In place of calculations or measurements, all entries below give a machine-learned model's estimate of what the named method would yield. Some random noise has been added.

According to ML-predicted r2SCAN, the segregation energy per atom (most stable interface position minus a position inside the semiconductor) for a single oxygen interstitial at the Si (111) face beneath a layer of CaGe2 (CaSi2 type) (remark: an idealized interface) equals -2.36 eV.
The ML-predicted r2SCAN relaxed separation work for the interface between W (110) and N-terminated ε-TaN-type TaN (11-21) containing 6.4 atoms of chlorine per square nanometre (remark: not checked against measurements) is 0.00 J/m2.
Evaluating the relaxed interfacial work of separation for a layer of Nb (110) on a substrate of LaOCl (001) with boron at a dose of 1.0e15 cm^-2 sandwiched between them (remark: not checked against measurements) with ML-predicted r2SCAN gives 0.6 J/m2.
We report the ML-predicted HSE06 binding energy (positive if they attract) (between neutral defects) for Cl on Se's site next to F on Se's site in 2H-WSe2 (P63/mmc) as about 1.0 eV.
The entry for an extra scandium atom between lattice sites located at the Si (100)/ScGe (CrB type) boundary (remark: an idealized interface) records the ML-predicted r2SCAN interfacial dopant segregation energy as -1.6 eV.
Within the ML-predicted HSE06 approximation, the binding energy for neutral defects (positive means attraction) for the ($\mathrm{Ta_{Si}}$–$\mathrm{Cu_{Ge}}$) defect complex in zincblende SiGe (F$\bar{4}$3m, ordered arrangement of the alloy atoms) takes the value 2.2 eV.
The table lists the ML-predicted r2SCAN best-site segregation energy (interface minus semiconductor interior) for the Al_i defect sitting between the BaGe6 (relaxed from COD 4341768) film and the Si (100) surface (remark: an idealized interface) as -3.1 eV.
The ML-predicted HSE06 number for the binding energy for neutral pair from neutral constituents (energy cost of separating the pair) of the Si_P–C_In center in zincblende InP is 2.13 eV.
For the relaxed separation work (lower of the values for leaving the impurity on the film or on the substrate) of Cu (111) on N-terminated tungsten carbide-type TaN (10-12) with carbon at a dose of 9.7e14 cm^-2 trapped beneath the film (remark: not checked against measurements), ML-predicted r2SCAN yields about 1.5 J/m2.
The short answer is that the ML-predicted HSE06 binding energy of the complex (neutral defects, > 0 is attractive) for Ga on In's site next to Hf on In's site in bixbyite In2O3 (Ia-3) is 0.6 eV.
The trapping energy (energy released when the neutral cluster binds one more neutral interstitial) for diamond-cubic Ge (Fd-3m) containing a single fluorine interstitial attached to the C3V cluster, according to ML-predicted HSE06, is 2.9 eV.
